Within ML-r2SCAN+rVV10, Si0.59Ta0.32Zr0.09O2.16 glass (remark: a learned potential made the glass) is found to have a mass per unit volume of 4.20 g/cm^3.